Estimates for ideal, clean interfaces

| formula | method | remark | work per unit area to separate the interface into two free surfaces [J/m2] |
|---|---|---|---|
| body-centered cubic Na(100) on tetragonal CdSnP2(100) | ML-estimated r²SCAN+rVV10 | this method failed a lab check: work of separation | 1.27 |
| hexagonal LaZn5(10-10) on hexagonal WS2(0001) | ML-estimated r²SCAN+rVV10 | this method failed a lab check: work of separation | 1 |